Machine-learning estimates, not calculations

At the ML-estimated r2SCAN+rVV10 level, a Co₂FeAl(100) (Fm3̄m)/GaSb(100) (F4̄3m) junction (remark: this method failed a lab check: work of separation) shows a work of separation of 2.6 J/m².
At the ML-estimated r2SCAN+rVV10 level, a Ru(101̄1) (P6₃/mmc)/PdHg(101) (P4/mmm) junction shows a work of separation of 3.3 J/m².
At the ML-estimated r2SCAN+rVV10 level, a Rb₂O(111) (Fm3̄m)/ZnSe(111)A (F4̄3m) junction shows a work of separation of 0.4 J/m².
At the ML-estimated r2SCAN+rVV10 level, F-43m CdS(110) on Cmcm Sr3Sn2O7(100) shows a work of separation of 0.6 J/m².
At the ML-estimated r2SCAN+rVV10 level, the Hf(0001)–ZnGa₂O₄(001) interface (remark: this method failed a lab check: a work of adhesion's change between two substrates) shows a work of separation of 3.2 J/m².
According to ML-estimated r2SCAN+rVV10, a B(101̄1) (R3̄m)/Bi₂Te₂Se(0001) (R3̄m) junction has a work of separation of 1.5 J/m².
According to ML-estimated r2SCAN+rVV10, a CuBSe₂(101) (I4̄2d)/ZnSe(110) (F4̄3m) junction has a work of separation of 0.6 J/m².
At the ML-estimated r2SCAN+rVV10 level, a CdSnP₂(100) (I4̄2d)/BaTiO₃(010) (Amm2) junction shows a work of separation of 0.6 J/m².
According to ML-estimated r2SCAN+rVV10, the Ir(111)–W₂B(101) interface (remark: this method has passed no lab check, and failed one on pairs that react) has a work of separation of 5.6 J/m².
According to ML-estimated r2SCAN+rVV10, a TiC(100) (Fm3̄m)/LaPt₂(111) (Fd3̄m) junction has a work of separation of 2.3 J/m².
At the ML-estimated r2SCAN+rVV10 level, Fm-3m YSb(100) on Pbam Y4C5(010) shows a work of separation of 1.5 J/m².
At the ML-estimated r2SCAN+rVV10 level, the Ti(0001)–CaTiO₃(100) interface (remark: this method failed a lab check: a work of adhesion's change between two substrates) shows a work of separation of 2.8 J/m².